Formula	Symmetry	Theory	Cohesive energy with spin-orbit coupling [eV/atom]
V2RhIr	Cmmm	ML-r2SCAN meta-GGA	5.76